Machine-learning estimates, not calculations

compound	space group	system	functional	remark	result
4H-silicon carbide	-	Ga_C-Ge_C	ML-HSE06	shallow levels aren't counted	ε(2+/+) − Ev 0.15 eV
h-BN	P63/mmc	C on N's site next to Mg on B's site	estimated HSE06	shallow levels aren't counted	Ec − ε(-/2-) 1.33 eV
wurtzite GaN	P63mc	Ag on Ga's site next to interstitial H	estimated HSE06	-	Eb ((Ag_Ga-Hᵢ) (q = -1) formed from Ag_Ga (q = -2) + Hᵢ (q = +1), energy released on pairing) 2.08 eV
monoclinic hafnium dioxide	-	I_O-Si_O	ML-predicted HSE06	-	Eb ((I_O-Si_O) (q = +5) formed from I_O (q = +1) + Si_O (q = +4), energy released on pairing) 0.37 eV
bixbyite yttrium(III) oxide	-	vacancy-assisted diffusion of substitutional arsenic on oxygen sites, q = +1	ML-estimated r2SCAN	-	migration barrier 2.26 eV
θ-aluminium oxide	C2/m	Mg_Al-W_Al	ML-HSE06	-	Eb ((Mg_Al-W_Al) (q = +2) formed from Mg_Al (q = -1) + W_Al (q = +3), energy released on pairing) 1.45 eV
wurtzite zinc(II) oxide	-	C_O-P_Zn	ML-HSE06	-	Eb ((C_O-P_Zn) (q = +2) formed from C_O (q = -1) + P_Zn (q = +3), energy released on pairing) 2.78 eV
alpha-quartz silicon dioxide	P3₂21	S_O-Cᵢ	estimated HSE06	-	Eb ((S_O-Cᵢ) (q = -2) formed from S_O (q = 0) + Cᵢ (q = -2), energy released on pairing) 0.99 eV
2H-aluminum nitride	-	Hᵢ-Nᵢ	estimated HSE06	-	Eb (neutral pair from neutral constituents, energy released on pairing) 3.86 eV
InGaZnO4	P2/m	La on Zn's site next to interstitial Fe, an ordered alloy	estimated HSE06	shallow levels aren't counted	ε(2+/+) − Ev 2.39 eV
diamond cubic Si	Fd-3m	Au on Si's site next to Pt on Si's site	ML-HSE06	shallow levels aren't counted	acceptor ionization energy (0/-) 0.57 eV
beta-gallia	C2/m	Ti_Ga-Niᵢ	ML-estimated HSE06	-	Eb (EF at the CBM, energy released on pairing) 0.15 eV